Estimates for ideal, clean interfaces

With ML-predicted r²SCAN+rVV10, we obtain for a film of monoclinic MoO2(10-1) on hexagonal La10Si8O3(10-10) a work of separation per unit area of 2.14 J/m2.
With ML-predicted r²SCAN+rVV10, we obtain for a film of tetragonal MoSi2(001) on β-Mn-type Mo3Al2C(100) a work of separation per unit area of 3.83 J/m2.
With ML-predicted r²SCAN+rVV10, we obtain for a film of tetragonal BiOF(001) on cubic BaZrO3(100) a work of separation per unit area of 0.86 J/m2.
Calculations on a film of cubic Pd3Sn(111) on cubic RhSi(111) with ML-predicted r²SCAN+rVV10 yield a work of separation per unit area of 3.03 J/m2.
With ML-predicted r²SCAN+rVV10, we obtain for a film of cubic LaH2(111) on cubic Na2S(111) (remark: this method failed a lab check: work of separation) a work of separation per unit area of 0.34 J/m2.
Calculations on P63/mmc PdTe(0001) on P21/m HfSe3(001) with ML-predicted r²SCAN+rVV10 (remark: this method failed a lab check: work of separation) yield a work of separation per unit area of 0.71 J/m2.
With ML-predicted r²SCAN+rVV10, we obtain for a film of tetragonal MnPd(001) on cubic HfN(100) a work of separation per unit area of 2.73 J/m2.
With ML-predicted r²SCAN+rVV10, we obtain for Pnma GeS(100) on R-3m RbLuO2(0001) a work of separation per unit area of 0.3 J/m2.
Calculations on I41md TaP(103) on P63/mmc Re(10-11) with ML-predicted r²SCAN+rVV10 yield a work of separation per unit area of 4.44 J/m2.
Calculations on a film of orthorhombic SiSe2(110) on cubic SrO(100) with ML-predicted r²SCAN+rVV10 yield a work of separation per unit area of 0.24 J/m2.
With ML-predicted r²SCAN+rVV10, we obtain for a film of rhombohedral perovskite LaCuO3(10-14) on monoclinic ZrSe3(001) (remark: this method failed a lab check: work of separation) a work of separation per unit area of 0.41 J/m2.
With ML-predicted r²SCAN+rVV10, we obtain for a film of orthorhombic OsAs2(101) on cubic CaSe(100) a work of separation per unit area of 0.73 J/m2.
Calculations on a film of orthorhombic Y3Ge5(001) on tetragonal TiGa3(001) with ML-predicted r²SCAN+rVV10 yield a work of separation per unit area of 2.18 J/m2.
Calculations on a film of GdFeO3-type SrRuO3(010) on orthorhombic SiS2(110) with ML-predicted r²SCAN+rVV10 (remark: this method failed a lab check: work of separation) yield a work of separation per unit area of 0.52 J/m2.
Calculations on a film of cubic ZrB12(100) on CsCl-type ErMg(110) with ML-predicted r²SCAN+rVV10 yield a work of separation per unit area of 3.62 J/m2.
Calculations on a film of orthorhombic HfTe5(010) on hexagonal CdS(10-10) with ML-predicted r²SCAN+rVV10 (remark: this method failed a lab check: work of separation) yield a work of separation per unit area of 0.27 J/m2.